ML-r2SCAN+rVV10 gives Nb2COSe [P3m1] a volume of 14.2 Å³/atom. ML-DFT (r2SCAN) predicts that CsK2Ag3As2 [P3] has a volume of 30.4 Å³/atom. ML-DFT (r2SCAN) gives ZnZrN2 [P3m1] a volume of 12.1 Å³/atom. ML-r2SCAN+rVV10 gives Li4Al20O31 [P1] a volume of 8.85 Å³/atom. ML-r2SCAN+rVV10 gives Al2SiTe [P-4m2] a volume of 26.1 Å³/atom. ML-DFT (r2SCAN) predicts that MgCaPd4 [F-43m] has a volume of 17.8 Å³/atom. ML-r2SCAN+U predicts that DyGe4SbSe8 [P63/mmc] has a volume of 26.9 Å³/atom. ML-DFT (r2SCAN) predicts that MgZn8Ni2Sn2Pt2 [Immm] has a volume of 16.1 Å³/atom. ML-r2SCAN+rVV10 gives SrZnI4 [Pnma] a volume of 40.1 Å³/atom. ML-r2SCAN+rVV10 gives Mg2TaN3 [C2/c] a volume of 11.8 Å³/atom. ML-DFT (r2SCAN) predicts that Sn11OsO24 [Pmmm] has a volume of 11.9 Å³/atom. ML-r2SCAN+U gives AcCrO3 [Pm-3m] a volume of 12.1 Å³/atom.